# ML estimates for possibly hypothetical materials

Within ML-r2SCAN+rVV10 shifted to the HSE06 gap, the rubidium yttrium lutetium telluride Rb$_3$Y$_2$LuTe$_6$ (C2/m) is found to have a refractive index extrapolated to infinite wavelength of 2.43.

K2Rb4Mn2CoCl12 (P1) was studied in ML-r2SCAN+U shifted to the HSE06 gap, where its refractive index extrapolated to infinite wavelength equals 1.63.

Within ML-r2SCAN shifted to the HSE06 gap, LiAg$_2$PSe$_4$ (I$\bar{4}$2m) is found to have a refractive index extrapolated to infinite wavelength of 2.57.

Within ML-r2SCAN+U shifted to the HSE06 gap, the vanadium manganese ruthenium oxide VMnRuO$_5$ (P$\bar{1}$) is found to have a refractive index extrapolated to infinite wavelength of 2.88.

ThAgNTe (P4/nmm) was studied in ML-r2SCAN shifted to the HSE06 gap, where its refractive index extrapolated to infinite wavelength equals 3.02.

Fr$_2$PbCl$_3$F (Immm) was studied in ML-r2SCAN+rVV10 shifted to the HSE06 gap, where its refractive index extrapolated to infinite wavelength equals 1.79.

Within ML-r2SCAN shifted to the HSE06 gap, the francium cadmium oxide Fr$_2$Cd$_2$O$_3$ (C2/m) is found to have a refractive index extrapolated to infinite wavelength of 2.04.

the sodium gadolinium iodide Na$_3$GdI$_6$ (P2$_1$/c) was studied in ML-r2SCAN+rVV10 shifted to the HSE06 gap, where its refractive index extrapolated to infinite wavelength equals 1.89.

Na$_2$Zn$_3$(SeO$_3$)$_4$ (C2/c) was studied in ML-r2SCAN shifted to the HSE06 gap, where its refractive index extrapolated to infinite wavelength equals 1.77.

Sc2MnAl2CdSe4S4 (P212121) was studied in ML-r2SCAN+rVV10 shifted to the HSE06 gap, where its refractive index extrapolated to infinite wavelength equals 2.45.

Cs4Tl5Sn2IrCl18 (R32) was studied in ML-r2SCAN+rVV10 shifted to the HSE06 gap, where its refractive index extrapolated to infinite wavelength equals 1.89.

Mn$_4$H$_8$CrO$_5$ (C2/c) was studied in ML-r2SCAN+U+rVV10 shifted to the HSE06 gap, where its refractive index extrapolated to infinite wavelength equals 2.01.